Output of a DFT surrogate for possibly hypothetical materials:

[ML-r2SCAN+U shifted to the HSE06 gap] K4MnPtO6 (C2): predicted E_onset − E_g = 0.096 eV
[ML-r2SCAN shifted to the HSE06 gap] Li2Pd3US6 (Fmmm): predicted E_onset − E_g = 0.186 eV
[ML-r2SCAN shifted to the HSE06 gap] C13H15NO5 (P-1): predicted E_onset − E_g = 0.045 eV
[ML-r2SCAN shifted to the HSE06 gap] MgSr(CO3)2 (R-3): predicted E_onset − E_g = 0.552 eV
[ML-r2SCAN shifted to the HSE06 gap] Li2PbCa3O6 (P-1): predicted E_onset − E_g = 0.274 eV
[ML-r2SCAN+rVV10 shifted to the HSE06 gap] C₁₀H₂₁FO₇Zn (P1̄): predicted E_onset − E_g = 0.092 eV
[ML-r2SCAN shifted to the HSE06 gap] Ca₂WMoO₆ (C2/m): predicted E_onset − E_g = 0.968 eV
[ML-r2SCAN shifted to the HSE06 gap] Al₄GeS₄ (F4̄3m): predicted E_onset − E_g = 0.384 eV
[ML-r2SCAN+rVV10 shifted to the HSE06 gap] CsRb₃BaSr₃Sb₄ (P1̄): predicted E_onset − E_g = 0.319 eV
[ML-r2SCAN+rVV10 shifted to the HSE06 gap] Ge₄As₂Se₅ (Cm): predicted E_onset − E_g = 0.390 eV
[ML-r2SCAN+rVV10 shifted to the HSE06 gap] Ca₆HfPC₂N₆Cl₃ (C2/m): predicted E_onset − E_g = 0.365 eV
[ML-r2SCAN shifted to the HSE06 gap] Sr(BH₄)₂ (I4₁/a): predicted E_onset − E_g = 0.221 eV
[ML-r2SCAN+U shifted to the HSE06 gap] RuW₇Si₁₆O₄₈ (C2): predicted E_onset − E_g = 0.094 eV
[ML-r2SCAN shifted to the HSE06 gap] Ba2SeS (P4/mmm): predicted E_onset − E_g = 0.106 eV
[ML-r2SCAN shifted to the HSE06 gap with spin–orbit coupling] C6H4Cl2N2NiS (Pmma): predicted E_onset − E_g = 0.177 eV
[ML-r2SCAN+rVV10 shifted to the HSE06 gap] C8H8N2Cl2 (C2/m): predicted E_onset − E_g = 0.118 eV
[ML-r2SCAN+rVV10 shifted to the HSE06 gap] C13H21RbO4 (P21): predicted E_onset − E_g = 0.075 eV
[ML-r2SCAN+rVV10 shifted to the HSE06 gap] Si7H5BrO2 (P21/c): predicted E_onset − E_g = 0.131 eV
[ML-r2SCAN+rVV10 shifted to the HSE06 gap] B₁₀H₈N₆O₇ (P1̄): predicted E_onset − E_g = 0.403 eV
[ML-r2SCAN+rVV10 shifted to the HSE06 gap] C₂H₆SeTeCl₂ (P2₁): predicted E_onset − E_g = 0.085 eV
[ML-r2SCAN shifted to the HSE06 gap] K₂RbNa₆H₃S₄O₂ (P1̄): predicted E_onset − E_g = 0.085 eV
[ML-r2SCAN+rVV10 shifted to the HSE06 gap] Cu₂Al₃Sb₃ (Pnma): predicted E_onset − E_g = 0.341 eV
[ML-r2SCAN+rVV10 shifted to the HSE06 gap] C12H14ZnF2N2O8 (C2/m): predicted E_onset − E_g = 0.085 eV
[ML-r2SCAN shifted to the HSE06 gap] NaAlW2O8 (P-3m1): predicted E_onset − E_g = 0.121 eV
[ML-r2SCAN+rVV10 shifted to the HSE06 gap] Rb₂InTc₂Br₅Cl₈ (P4̄m2): predicted E_onset − E_g = 0.117 eV
[ML-r2SCAN+U shifted to the HSE06 gap] Ni₂Mn₃O₈ (P6₃mc): predicted E_onset − E_g = 0.244 eV
[ML-r2SCAN+rVV10 shifted to the HSE06 gap] NpCa₂Cl₈ (C2/m): predicted E_onset − E_g = 0.284 eV
[ML-r2SCAN+U shifted to the HSE06 gap] NH4PbBP2O8(OH) (P21/c): predicted E_onset − E_g = 0.129 eV
[ML-r2SCAN shifted to the HSE06 gap] Sc₇VTe₂W₃O₂₆ (P2₁/c): predicted E_onset − E_g = 0.124 eV
[ML-r2SCAN+U shifted to the HSE06 gap] Sb₃MnO₇ (Pm): predicted E_onset − E_g = 0.177 eV
[ML-r2SCAN+rVV10 shifted to the HSE06 gap] SiOSe (C2): predicted E_onset − E_g = 0.615 eV
[ML-r2SCAN+U shifted to the HSE06 gap] PdNi(SO4)2 (P21/c): predicted E_onset − E_g = 0.137 eV